Estimates for ideal, clean interfaces

## R-3m NaHF2(01-12) on P42/mbc SeO2(100)
ML-estimated r²SCAN+rVV10 results
ideal work of separation: 0.36 J/m^2

## PtSn2(111) on TaSi2(10-11)
ML-estimated r²SCAN+rVV10 results
ideal work of separation: 1.84 J/m^2

## PdHg(111) on Ag2ZnSiS4(010)
ML-estimated r²SCAN+rVV10 results
remark: this method failed a lab check: work of separation
ideal work of separation: 1.1 J/m^2

## YCu5(10-10) on WTe2(001)
ML-estimated r²SCAN+rVV10 results
ideal work of separation: 1.31 J/m^2

## FeF2(001) on HfGeO4(001)
ML-estimated r²SCAN+rVV10 results
ideal work of separation: 1.5 J/m^2

## SrPd2(111) on SrCl2(110)
ML-estimated r²SCAN+rVV10 results
remark: this method failed a lab check: work of separation
ideal work of separation: 0.75 J/m^2

## Pt(100) on NdHg(111)
ML-estimated r²SCAN+rVV10 results
ideal work of separation: 4.21 J/m^2

## TiRe(100) on Ni3Si(100)
ML-estimated r²SCAN+rVV10 results
ideal work of separation: 5.35 J/m^2